largely disordered Au3Ca on amorphous HfO2 with 2 O/nm² between them was studied in ML-DFT-r2SCAN (remark: a learned potential made the glass), where its unrelaxed work of adhesion equals 2.67 J m-2.
Li_Zn in trigonal Zn2SrBaO2Se2 (P3m1, trigonal) (optimal growth conditions for forming the defect) was studied in ML-r2SCAN with HSE06 band edges (remark: further charges may be stable), where its midgap formation energy equals 0.41 eV.
trigonal CaMg2As2(0001) with a cubic HfW2(110) overlayer was studied in ML-r2SCAN+rVV10 with HSE06 band edges (remark: this method failed a lab check), where its Schottky barrier to the conduction band equals 0.53 eV.
triclinic Al5Tm4Y9S27 (P-1, triclinic) was studied in ML-DFT-r2SCAN, where its modulus of rigidity (G) equals 33.7 GPa.
the crystalline Ir3Rh–hafnium oxide interface, with 7 O/nm² at the interface was studied in ML-DFT-r2SCAN (remark: a learned potential made the glass; this method failed a lab check), where its effective work function equals 6.08 eV.
amorphous S51In43Se6 was studied in ML-r2SCAN+rVV10 (remark: a learned potential made the glass), where its density (d) equals 4.92 g cm⁻³.
Within ML-DFT-r2SCAN, the (10-1) surface of AuRhS2 (P2/c) is found to have an IP of 5.55 eV.
tetragonal Ga2MnO4 (P4_2/mbc, tetragonal) was studied in ML-r2SCAN+U, where its electron effective mass m* equals 0.30 m_e.
Co57Ni27Si16 glass was studied in ML-DFT-r2SCAN (remark: a learned potential made the glass), where its E_form equals -0.06 eV atom⁻¹.
Within ML-RPBE, a hexagonal FeW2(0001) slab (P6_3/mmc, hexagonal) is found to have a ΔE_O (RPBE) of -1.43 eV.
Within ML-DFT-r2SCAN, MnFe2Ge2 (Pmma) is found to have a plasma energy ħω_p of 2.87 eV.
monoclinic HoO2H2I (P2_1/m, monoclinic) was studied in ML-DFT-HSE06 (remark: 4f levels left out), where its estimated VBM–CBM gap equals 3.77 eV.
Within ML-DFT-HSE06, orthorhombic Zn2LiF5 (Cmcm, orthorhombic) is found to have an estimated VBM–CBM gap of 6.58 eV.
ML bismuth oxyiodide/scandium(0001) was studied in ML-r2SCAN+rVV10, where its rigid work of separation equals 1.22 J m-2.
Within ML-r2SCAN+rVV10, ML bismuth oxybromide/nickel(100) is found to have a rigid work of separation of 0.70 J m-2.
triclinic ThGa3Ge2As10Ru5 (P-1, triclinic) (temperature: 300) was studied in ML-DFT-r2SCAN, where its κ_L (avg., isotopically pure, 300 K, r2SCAN-BTE) equals 4.8 W/(m·K).